Estimates for ideal, clean interfaces

formula	method	remark	result
HfRu(100) deposited on Cu<sub>2</sub>HgGeS<sub>4</sub>(110)	ML-r2SCAN+rVV10	this method failed a lab check: work of separation	separation work 3.16 J m⁻²
CoGe<sub>2</sub>(201) deposited on AuSn(0001)	ML-r2SCAN+rVV10	-	separation work 1.94 J m⁻²
V<sub>5</sub>Si<sub>3</sub>(110) deposited on MgAu(111)	ML-r2SCAN+rVV10	-	separation work 2.72 J m⁻²
HfN(100) deposited on Ni<sub>2</sub>In<sub>3</sub>(0001)	ML-r2SCAN+rVV10	-	separation work 1.76 J m⁻²
Pt<sub>2</sub>Si<sub>3</sub>(0001) deposited on Ta<sub>5</sub>Ge<sub>3</sub>(110)	ML-r2SCAN+rVV10	-	separation work 3.72 J m⁻²
SnF<sub>4</sub>(001) deposited on cubic CuI(100)	ML-r2SCAN+rVV10	-	separation work 0.35 J m⁻²
RuSi(110) deposited on Li<sub>2</sub>Te(110)	ML-r2SCAN+rVV10	-	separation work 1.15 J m⁻²
TaSb<sub>2</sub>(10-1) deposited on YIr<sub>2</sub>(100)	ML-r2SCAN+rVV10	-	separation work 2.33 J m⁻²
Al(110) deposited on TiSi<sub>2</sub>(111) [Fddd]	ML-r2SCAN+rVV10	-	separation work 2.03 J m⁻²
Sn(110) deposited on RuAl<sub>2</sub>(001)	ML-r2SCAN+rVV10	this method failed a lab check: work of separation	separation work 2.05 J m⁻²
Sr<sub>2</sub>Sn(100) deposited on SrCaSi(001)	ML-r2SCAN+rVV10	-	separation work 0.81 J m⁻²
ZrSi<sub>2</sub>(001) deposited on Ni<sub>2</sub>Si(100)	ML-r2SCAN+rVV10	-	separation work 3.6 J m⁻²
Pnma Sn2S3(001) on P21/m In6S7(100)	ML-r2SCAN+rVV10	-	separation work 0.47 J m⁻²
N-terminated tungsten carbide-structured TaN(0001)–Zr(0001) interface	ML-r2SCAN+rVV10	this method has passed no lab check, and failed one on pairs that react	ideal work of separation (W<sub>sep</sub>) 6.9 J m⁻²
Fm-3m Rh(111) on P-31m Ta2N(0001)	ML-r2SCAN+rVV10	-	separation work 6.39 J m⁻²
CaO(100) deposited on BaMg<sub>2</sub>Bi<sub>2</sub>(10-11)	ML-r2SCAN+rVV10	-	separation work 0.54 J m⁻²